Machine-learning estimates (not simulated directly):

zinc(0001)/β-YF3-structured yttrium fluoride (111) by ML-r²SCAN+rVV10 (remark: this method failed a lab check) => work of separation 0.4 J/m²
Pt(001) on GeO2(110) (rutile structure) by ML-r²SCAN+rVV10 (remark: this method failed a lab check) => work of separation 1.3 J/m²
calcium(111)/rutile-structured zinc fluoride (110) by ML-r²SCAN+rVV10 (remark: this method failed a lab check) => work of separation 2.3 J/m²
Ir(001) on V-ended V2AlC(0001) (211 MAX structure) by ML-r²SCAN+rVV10 (remark: this method failed a lab check) => work of separation 6.6 J/m²
hafnium(0001)/Hf-terminated orthorhombic perovskite-structured strontium hafnate (101) by ML-r²SCAN+rVV10 (remark: this method failed a lab check) => work of separation 2.0 J/m²
V(110) on B-ended HfB2(0001) (aluminium diboride structure) by ML-r²SCAN+rVV10 (remark: this method failed a lab check) => work of separation 6.6 J/m²
nickel(001)/cuprite-structured cuprous oxide (111) by ML-r²SCAN+rVV10 (remark: this method failed a lab check) => work of separation 2.7 J/m²
lithium(110)/lithium niobate-structured lithium tantalate (11−20) by ML-r²SCAN+rVV10 (remark: this method failed a lab check) => work of separation 1.5 J/m²
thallium(0001)/Zr-terminated orthorhombic perovskite-structured calcium zirconate (010) by ML-r²SCAN+rVV10 (remark: this method failed a lab check) => work of separation 0.6 J/m²
rhodium(001)/orthorhombic perovskite-structured lanthanum scandate (100) by ML-r²SCAN+rVV10 (remark: this method failed a lab check) => work of separation 1.9 J/m²
Al(001) on ZrC(001) (rock salt structure) by ML-r²SCAN+rVV10 (remark: this method failed a lab check) => work of separation 2.2 J/m²
rhenium(0001)/carbon(111) (diamond type) by ML-r²SCAN+rVV10 (remark: this method failed a lab check) => work of separation 2.6 J/m²
rhodium(001)/antifluorite-structured lithium oxide (110) by ML-r²SCAN+rVV10 (remark: this method failed a lab check) => work of separation 1.6 J/m²
CuAu(101)/rhombohedral MoB2-structured molybdenum diboride (01−12) by ML-r²SCAN+rVV10 (remark: this method failed a lab check) => work of separation 2.9 J/m²
nickel monoaluminide (110)/FeB-structured hafnium monosilicide (210) by ML-r²SCAN+rVV10 (remark: this method failed a lab check) => work of separation 2.8 J/m²
lithium(110)/tantalum nitride (110) (rock salt type) by ML-r²SCAN+rVV10 (remark: this method failed a lab check) => work of separation 2.6 J/m²